Estimates, from a fitted model

For each compound: ML-estimated high-frequency dielectric constant; ML-estimated band gap [electronvolts]; ML-estimated thermal conductivity [W/(m K)]; ML-estimated highest phonon frequency [cm-1]
Ca₀.₉₄Ba₀.₀₆Se: 4.92 4.0 5.8 210
Immm ZnNi2O3: 4.76 3.5 8.6 540
CuCoF₄: 2.41 4.0 3.35 570
Cd₀.₅Mn₀.₅Se: 5.9 2.4 2.87 210
Sc₂Se₃: 8.1 1.5 2.88 280
Sr₀.₉Mn₁.₁O₂: 4.29 2.7 3.69 520
CuLaGaO₄: 5.2 2.1 3.77 680
As₀.₉₇Cr₀.₂₅Sm₀.₇₅Se₃.₀₄: 10.5 0.9 0.74 290
K₄MgCdGeP₄: 6.2 1.8 1.38 370
Ba3MgP2O9: 3.08 6.9 2.47 1000
Cu0.85Zn0.15I: 4.89 3.0 1.18 180
EuO3Si: 3.07 2.7 4.14 890
KCl0.57Br0.43: 2.28 7.6 3.33 150
ReBr₄: 5.3 1.3 1.33 290
Pb3CoTa2O9: 5.7 2.6 1.54 800
K₄Fe₂Se₅: 4.64 1.2 1.59 280
SrBe2P2: 8.2 1.6 7.9 560
Ag₂PbI₂Cl₂: 5.4 2.4 0.198 210
Ga₃CuAgF₁₁: 2.19 4.1 1.82 660
P6₃/mcm TeBr₃: 5.4 2.2 0.66 230
P3̄1c BaCrTeO₆: 3.74 1.8 3.36 760
KCoH3: 4.52 1.8 10.2 1600
HfCdIn₆Te₉Se₃: 8.2 1.0 0.62 230
Ba2P6IrO13: 3.01 4.1 2.24 1200